The aluminum–germanium anti-site defect pair in Al₂Ge₄O₁₁ in P1̄ (charge: 0) was studied in ML-r2SCAN+rVV10, where its energy to exchange two nearby atoms equals 0.39 eV.
Within ML-r2SCAN+rVV10, Sn₃GeSe₂S₂ in P4̄ is found to have a hole mass of 0.57 m_e.
Within ML-r2SCAN, YSc₃Rh (010) in Pmmn is found to have a work function of 3.03 eV.
Within ML-PBEsol, Zr₂InGe₄B₂ in P6/mmm is found to have a resistivity at 300 K of 21.4 μΩ cm.
SiNb₂O₇ in P2₁/c was studied in ML-r2SCAN+rVV10, where its estimated band gap equals 3.00 eV.
thallium/Ga₂AsP(110) was studied in ML-r2SCAN, where its interface energy equals 0.76 J/m².
glassy Zr–Zn–W–O (17.3 at.% Zr, 9.2 at.% Zn, 7.5 at.% W and 66.1 at.% O) was studied in ML-r2SCAN (remark: a learned potential made the glass), where its static dielectric constant equals 18.7.
ZrIBr in R3m was studied in ML-r2SCAN and HSE06, where its static permittivity equals 9.7.
rhodium(111)/diamond-structured carbon(001) was studied in ML-r2SCAN+rVV10 with HSE06 band edges, where its electron barrier equals 4.51 eV.
Within an ML model of a dielectric-dependent hybrid + spin-orbit coupling, β-Al1.25Ga0.75O3/β-In0.5Ga1.5O3 on β-Al0.75Ga1.25O3(010) (remark: this method failed a lab check) is found to have a hole barrier from the first layer into the second of -0.17 eV.
Within ML-HSE06, C₆H₅N₃O₄ (010) in P1̄ (from the bulk band edges) is found to have an ionization potential of 6.88 eV.
Pr_La in SrLaGa₃O₇ in Cmm2 (in the growth limit that most favours this defect) was studied in ML-r2SCAN with HSE06 band edges (remark: further charges may be stable), where its formation energy with Fermi level in mid gap equals 0.02 eV.
Within ML-r2SCAN+rVV10, Fr₃Rb₆Sm₂Mg₃Sb₇ in P2/c is found to have a mean linear thermal expansion at 300 K of 21.2 ppm/K.
Mg₆Ti₁₈Cu₂H₃Au₆ in P4/mmm was studied in ML-r2SCAN, where its energy of formation equals -0.30 eV per atom.
La on F's site in LaI2F in I4/m (in the growth that favours it most) was studied in ML-r2SCAN+rVV10 with HSE06 band edges (remark: further charges may be stable), where its formation energy with Fermi level in mid gap equals 2.14 eV.
Within ML-r2SCAN, amorphous Si42Ta35Ti23 oxide (remark: a learned potential made the glass) is found to have a static dielectric constant of 10.6.